Formula & Space group & Theory & Transverse sound speed [km/s] \\
\hline
Ba2Pd2Al & C2/c & ML-r²SCAN & 1.7 \\